Machine-learning estimates, not calculations

Q: What does ML-r2SCAN give for W migration by the vacancy mechanism in Ga2O3 [C2/m] (β-phase, on Ga's site, paired with a vacancy of Ga, charge -2)?
A: The migration barrier is 2.94 eV.